Machine-learning estimates, not calculations

Compound  Theory  Remark  Work of separation per unit area [J/m^2]
L21 Co2FeAl(100)/stannite Ag2ZnSnS4(110) interface  ML-r2SCAN+rVV10  this method failed a lab check: work of separation  2.6
orthorhombic Cu2SnTe3(101)/cubic Cs2TeBr6(111) interface  ML-r2SCAN+rVV10  this method failed a lab check: work of separation  0.3
Cmmm Ta5B6(111) on Cmce Ga(111)  ML-r2SCAN+rVV10  -  2.9
hexagonal Be(0001)/monoclinic Ag2SiS3(10-1) interface  ML-r2SCAN+rVV10  this method failed a lab check: work of separation  0.6
B2 TiTc(111)/CsCl-type NdCd(110) interface  ML-r2SCAN+rVV10  -  3.4
Pnma MoO3(100) on F-43m ScPtSb(110)  ML-r2SCAN+rVV10  -  1.4
cubic HoTe(100)/hexagonal Mo2GaC(0001) interface  ML-r2SCAN+rVV10  -  2.5
cubic VN(100)/cubic PbTe(100) interface  ML-r2SCAN+rVV10  this method failed a lab check: work of separation  0.6
tetragonal Nb5Te4(100)/TiO2(101) [I41/amd] interface  ML-r2SCAN+rVV10  this method failed a lab check: work of separation  0.6
P6/mmm CoSn(10-10) on Pm-3m PdCu3(100)  ML-r2SCAN+rVV10  -  3.2
cubic YSe(100)/NiAs-type RhTe(10-10) interface  ML-r2SCAN+rVV10  -  1.4
bcc Nb(100)/scheelite CaWO4(001) interface  ML-r2SCAN+rVV10  this method failed a lab check: work of separation  1.9